Within ML-DFT (r2SCAN), orthorhombic V6Tl3Li6P3S22 (Pccm) (remark: without LO-TO splitting) is found to have a maximum zone-center phonon frequency (no LO-TO splitting) of 617 cm^-1. Within ML-DFT (r2SCAN), tetragonal Pt40CrV4Al14La7 (I4/mmm) (remark: without LO-TO splitting) is found to have a maximum zone-center phonon frequency (no LO-TO splitting) of 364 cm^-1. Within ML-r2SCAN+rVV10, KAgBr2 (P4/nmm) (remark: without LO-TO splitting) is found to have a maximum zone-center phonon frequency (no LO-TO splitting) of 162 cm^-1. rhombohedral In15CuO24 (R-3) was studied in ML-DFT (r2SCAN) (remark: without LO-TO splitting), where its maximum zone-center phonon frequency (no LO-TO splitting) equals 647 cm^-1. Within ML-DFT (r2SCAN), Hf5VIn2N2O12 (Cmcm) (remark: without LO-TO splitting) is found to have a maximum zone-center phonon frequency (no LO-TO splitting) of 828 cm^-1. hexagonal Fe2ZrSe2SO12 (P63/mmc) was studied in ML-r2SCAN+U (remark: without LO-TO splitting), where its maximum zone-center phonon frequency (no LO-TO splitting) equals 1155 cm^-1. hexagonal In5Sr (P6/mmm) was studied in ML-DFT (r2SCAN) (remark: without LO-TO splitting), where its maximum zone-center phonon frequency (no LO-TO splitting) equals 150 cm^-1. Zr2N2O (Cmce) was studied in ML-DFT (r2SCAN) (remark: without LO-TO splitting), where its maximum zone-center phonon frequency (no LO-TO splitting) equals 786 cm^-1. Within ML-hybrid DFT (HSE06), monoclinic Ta2BaO6 (C2/m) (remark: without LO-TO splitting) is found to have a maximum zone-center phonon frequency (no LO-TO splitting) of 846 cm^-1. Ba2MgTiO5 (P2221) was studied in ML-r2SCAN+U+rVV10 (remark: without LO-TO splitting), where its maximum zone-center phonon frequency (no LO-TO splitting) equals 771 cm^-1. monoclinic In2AgSbTe2 (Cm) was studied in ML-DFT (r2SCAN) (remark: without LO-TO splitting), where its maximum zone-center phonon frequency (no LO-TO splitting) equals 179 cm^-1. Within ML-DFT (r2SCAN), tetragonal PbBe2GeP4 (I-4) (remark: without LO-TO splitting) is found to have a maximum zone-center phonon frequency (no LO-TO splitting) of 572 cm^-1. Within ML-DFT (r2SCAN), LaNi2Sb2 (I4/mmm) (remark: without LO-TO splitting) is found to have a maximum zone-center phonon frequency (no LO-TO splitting) of 210 cm^-1. Within ML-DFT (r2SCAN), tetragonal Ca8P5Cl (I-4) (remark: without LO-TO splitting) is found to have a maximum zone-center phonon frequency (no LO-TO splitting) of 299 cm^-1. Within ML-DFT (r2SCAN), monoclinic Y3O2Cl5 (C2) (remark: without LO-TO splitting) is found to have a maximum zone-center phonon frequency (no LO-TO splitting) of 548 cm^-1. Bi(TeO3)I (Pnma) was studied in ML-DFT (r2SCAN) (remark: without LO-TO splitting), where its maximum zone-center phonon frequency (no LO-TO splitting) equals 724 cm^-1.